Surrogate-model predictions

## InGaZnO4 (space group P2/m), nearest-neighbor pair of tantalum replacing an indium atom and nitrogen replacing an oxygen atom, an ordered alloy
ML-estimated HSE06 results
pair binding energy at total charge +2: -0.17 eV

## Al2O3, C on interstitial sites, q = 0, θ-phase
surrogate r2SCAN results
migration barrier: 1.36 eV

## polar orthorhombic HfO2 (space group Pca21), Be in place of one Hf atom next to Fe in place of one Hf atom
surrogate HSE06 results
remark: shallow levels aren't counted
thermodynamic 0/-1 level above the valence band: 1.46 eV

## Si-I, gold in place of one silicon atom paired with an extra, interstitial potassium atom
surrogate HSE06 results
binding energy (positive if they attract) (Au_Si(-1) + K_i(+1) → Au_Si–K_i(0)): 0.71 eV

## alpha-quartz SiO2 (space group P3221), Cd on Si's site next to Mg on Si's site
ML-HSE06 results
energy released by the reaction Cd_Si(-1) + Mg_Si(0) → Cd_Si–Mg_Si(-1): 2.57 eV

## cuprite Cu2O, diffusing Fe interstitials, q = 0
estimated r2SCAN results
energy barrier for diffusion (excluding formation): 0.48 eV

## cubic Sc2O3 (space group Ia-3), complex of a La_Sc substitution and Si on the Sc site
ML-estimated HSE06 results
remark: shallow levels aren't counted
-1/-3 level, VBM-referenced: 5.64 eV

## 3C-GaP, Si_P-Y_Ga complex
estimated HSE06 results
binding energy (positive if they attract) (Fermi level at the conduction band's bottom): -0.18 eV